Estimates, from a fitted model

Columns: ML-estimated energy gap [eV]; ML-estimated volume per atom [Å³ per atom]; ML-estimated incompressibility [GPa]
CrTeSe4 | 0.64 23.8 33.3
KSe | 1.70 35.3 18.3
CsIn2CuSe4 | 1.44 29.9 27.6
EuCo4In2Si4 | 0.27 15.61 130
Ba2CoMoF6 | 2.19 15.76 73
Zn0.14Cd0.86In2S4 | 2.38 22.5 77
orthorhombic NaLaAs2S6 (No. 43) | 2.29 23.8 31.6
Gd2HgO4 | 3.59 15.62 111
AgCl0.25Br0.75 | 2.61 23.6 40.1
K2Zn(SiSe3)2 | 2.89 27.4 21.1
cubic NdNiSb (No. 216) | 0.22 22.2 88
In8SiAg3As3Se11 | 1.18 27.1 42.1
Mn0.92Al0.08V2O6 | 1.45 11.78 81
H4Pb3N4Cl4O4 | 3.72 16.07 25.7
RbBiTe1.8Se0.2 | 0.49 37.5 26.6
cubic Nb2Fe2O7 (No. 227) | 1.52 11.45 165
CsSmZnS3 | 3.23 27.5 30.8
CuHgBiSe3 | 0.68 25.1 40.8
Yb1.98Cu0.02CdS4 | 2.39 24.3 72
PrSeCl | 2.32 24.9 65
Ca2Mg3Be4In2N8 | 2.80 11.36 121
KPbBr3 | 2.89 33.8 16.6
MnSbTe2I | 1.07 31.6 26.5
Sr3Tl3SbMo6O21 | 2.93 16.49 39.2
RbCoO2 | 1.40 16.26 62
Er2Hf2S7 | 1.69 21.5 80
ErSBr | 3.78 28.2 26.2
Sb2S2.97Se0.03 | 1.68 24.4 27.5
Al3AgTe5 | 2.30 30.3 38.3
Tb2MnZnS6 | 1.84 20.4 72
HoMn2Cr12S17I9 | 1.17 22.8 40.8
Mg0.92Zn0.08S | 4.89 17.65 76